## cubic As8GaIn7 (space group No. 216), Mg-on-In substitution
ML-DFT-HSE06 results
remark: further charges may be stable
ε(−/0) − Ev: 0.03 eV

## a-SnO1.36N0.43
ML-DFT-r2SCAN results
remark: a learned potential made the glass
static k value: 19.6